* CuPCN (11-20) surface [P63mc]: ML-r²SCAN ionization energy 5.1 eV
* Ga2O3 (gallium sesquioxide) [R-3c], O self-interstitial (O_i): ML-r2SCAN with HSE06 band edges (remark: further charges may be stable) transition level ε(+1/0) measured from the VBM 1.4 eV
* GaSmSrO4 (201) surface [Pna21]: ML-r²SCAN (remark: 4f levels left out) ionization energy 5.2 eV
* Zr2Si contact to β-Ga2O3(001): ML-r2SCAN with HSE06 band edges (remark: this method failed a lab check) electron barrier height -0.1 eV
* CoFe2Lu (11-20) surface [R-3m]: ML-r²SCAN r²SCAN adsorption energy of H2O -1.0 eV
* ZnHg2AsP (150) surface [Cmc21]: ML-r²SCAN surface energy per unit area 0.3 J/m^2
* Ra5N2 (310) surface [C2/c]: ML-r2SCAN+rVV10 work function φ 2.3 eV
* Sm4Ti3O12 [R-3], (0001) surface: ML-r²SCAN (remark: 4f levels left out) ionization energy 5.9 eV
* Te28.2Y11O36.5N24.3 glass: ML-HSE (remark: a learned potential made the glass) predicted electronic band gap taking tail states into account 2.7 eV
* Fe in the Al matrix (T = 900 K): ML-r²SCAN free energy of grain boundary segregation -0.3 eV
* ZrMgBaTe4 [I-4], neutral Te-site vacancy (V_Te), under tellurium-rich conditions: ML-r2SCAN+rVV10 ΔEf 3.2 eV
* TaCu2AgTe2S2 [P222]: ML-r²SCAN B0 31 GPa